Estimated by a model fitted to DFT

Fm-3m TaC(100) on C2/c Cu6Sn5(001)
functional: ML-predicted r2SCAN+rVV10
work of separation: 1.75 J/m²

Pm-3m VTc(111) on Cmcm V2B3(010)
functional: ML-predicted r2SCAN+rVV10
work of separation: 5.14 J/m²

film of NbIr3 (110) on Cu2ZnGeSe4 (001)
functional: ML-predicted r2SCAN+rVV10
remark: this method failed a lab check: work of separation
work of separation: 2.38 J/m²

film of YAg (111) on TaRu (110)
functional: ML-predicted r2SCAN+rVV10
work of separation: 3.15 J/m²